Output of a DFT surrogate for possibly hypothetical materials (not first-principles results)

[ML-r2SCAN] YNiSeS (#28): highest phonon frequency = 326 cm-1
[ML-r2SCAN] Ti3Tl3O (#151): highest phonon frequency = 492 cm-1
[ML-r2SCAN] Ca3Pd8Pt (#157): highest phonon frequency = 247 cm-1
[ML-r2SCAN] PbCaF4 (#166): highest phonon frequency = 406 cm-1
[ML-r2SCAN] K6U2Mo4O21 (#15): highest phonon frequency = 980 cm-1
[ML-r2SCAN] In3Ga8Sn (#25): highest phonon frequency = 183 cm-1
[ML-r2SCAN+rVV10] MgCdSnSe4 (I-4): highest phonon frequency = 306 cm-1
[ML-r2SCAN] Na2CrF8 (#17): highest phonon frequency = 758 cm-1
[ML-r2SCAN+U] Cu(BF4)F (#61): highest phonon frequency = 1235 cm-1
[ML-r2SCAN] MnRh3 (#221): highest phonon frequency = 255 cm-1
[ML-r2SCAN+U] Sr5Sb4Mo5O28 (#115): highest phonon frequency = 908 cm-1
[ML-r2SCAN] Na2CuInS4 (#82): highest phonon frequency = 344 cm-1
[ML-r2SCAN] Cd2CuO2Cl2 (#139): highest phonon frequency = 600 cm-1
[ML-r2SCAN+U] Na2CrH2F8 (#12): highest phonon frequency = 3319 cm-1
[ML-r2SCAN] BaCu4ZrO(PO4)4 (#2): highest phonon frequency = 1194 cm-1
[ML-r2SCAN] Li3B (Pnma): highest phonon frequency = 966 cm-1